These calculated values have been blurred a little, so none is exact

According to approximate HSE06, a nearest-neighbor pair of substitutional Sr on the Hf sublattice and substitutional Mg on the Hf sublattice in m-HfO2 (remark: the host may rearrange around Mg_Hf–Sr_Hf(+1); a lower state of Mg_Hf–Sr_Hf(+1) may be missing; the host may rearrange around Mg_Hf(+1); the host may rearrange around Sr_Hf(0)) has a stabilization energy of the pair in Mg_Hf(+1) + Sr_Hf(0) → Mg_Hf–Sr_Hf(+1) of 1.46 eV. According to approximate HSE06, C on the Al sublattice paired with Y occupying one Al site at nearest-neighbour distance in α-Al2O3 (R-3c) (remark: the host may rearrange around C_Al–Y_Al(+3)) has a transition level below conduction band (+3/+2) of 7.85 eV. According to approximate HSE06, Mg replacing a Ga atom paired with a Zn_Ga substitution in wurtzite GaN has a binding energy in the neutral charge state of 0.2 eV. According to approximate HSE06, the Be_Ga-In_Ga complex in β-Ga2O3 (C2/m) has a binding energy (positive if they attract) (between neutral defects) of 0.19 eV. According to approximate HSE06, the nearest-neighbour pair of the Si monovacancy and the S-on-O substitution in α-quartz SiO2 (remark: the host may rearrange around v_Si(-2)) has an energy released by the reaction S_O(0) + v_Si(-2) → S_O–v_Si(-2) of 4.45 eV. At the approximate HSE06 level, S on C's site next to Si on C's site in 4H-SiC shows a binding energy (positive if they attract) (S_C(+2) + Si_C(0) → S_C–Si_C(+2)) of -0.09 eV. At the approximate HSE06 level, N substituting for O paired with Sc on the Hf site in HfZrO4 (Pc) (an ordered alloy) shows a binding energy (positive if they attract) (N_O(+4) + Sc_Hf(-1) → N_O–Sc_Hf(+3)) of 1.57 eV. At the approximate HSE06 level, interstitial Pd [+1] in wurtzite ZnO (unpaired electrons: 1) shows a kinetic barrier to long-range diffusion (within the (0 0 1) plane) of 0.79 eV.